These calculated values have been blurred a little, so none is exact

approximate DFT-HSE06 run on alpha-quartz SiO2 (space group P3221), S on O's site next to interstitial Li (remark: S_O–Li_i(+1) is lower with its parts further apart; the host may rearrange around S_O–Li_i(-1)) finished: (−/+) level relative to the valence band maximum = 6.43 eV
approximate DFT-HSE06 run on w-AlN, (Hf_Al + Vac_Al) complex finished: (+/2+) level relative to the valence band maximum = 0.21 eV
approximate DFT-HSE06 run on beta-Ga2O3 (space group C2/m), Be on Ga's site next to interstitial H finished: (0/+) level relative to the valence band maximum = 1.07 eV
approximate DFT-HSE06 run on 2H-Se2W, Vac_W center finished: (2−/−) level relative to the valence band maximum = 0.88 eV
approximate DFT-HSE06 run on anatase O2Ti (space group #141), (F_O + Y_Ti) complex finished: (0/+) level relative to the valence band maximum = 1.2 eV
approximate DFT-HSE06 run on HfZrO4 (space group Pc), Y on Zr's site next to a vacancy of O, an ordered alloy finished: (−/0) level relative to the valence band maximum = 4.87 eV
approximate DFT-HSE06 run on C (space group Fd-3m), Be on C's site next to Mg on C's site finished: (−/0) level relative to the valence band maximum = 1.85 eV
approximate DFT-HSE06 run on theta-Al2O3 (space group #12), (Mg_Al + N_O) complex finished: (+/2+) level relative to the valence band maximum = 0.81 eV
approximate DFT-HSE06 run on monoclinic HfO2 (space group #14), (C_O + Si_Hf) complex finished: (2+/3+) level relative to the valence band maximum = 2.99 eV
approximate DFT-HSE06 run on 4H-CSi, (Vac_C + Vac_C) complex finished: (3+/4+) level relative to the valence band maximum = 0.54 eV
approximate DFT-HSE06 run on cubic AsB, (As_B + H_i) complex finished: (0/+) level relative to the valence band maximum = 1.6 eV
approximate DFT-HSE06 run on monoclinic ZrO2 (space group P21/c), Ga on Zr's site next to Ge on Zr's site (remark: the host may rearrange around Ga_Zr–Ge_Zr(+1); the host may rearrange around Ga_Zr–Ge_Zr(+2)) finished: (+/2+) level relative to the valence band maximum = 0.41 eV
approximate DFT-HSE06 run on BN (space group #216), (Si_B + H_i) complex finished: (0/2+) level relative to the valence band maximum = 2.78 eV
approximate DFT-HSE06 run on MgO (space group Fm-3m), Ga on Mg's site next to Ti on Mg's site finished: (2+/3+) level relative to the valence band maximum = 2.61 eV
approximate DFT-HSE06 run on c-Si, (B_Si + S_Si) complex finished: (0/+) level relative to the valence band maximum = 1.13 eV
approximate DFT-HSE06 run on zinc-blende SeZn (space group #216), (Vac_Se + Vac_Se) complex finished: (0/2+) level relative to the valence band maximum = 1.4 eV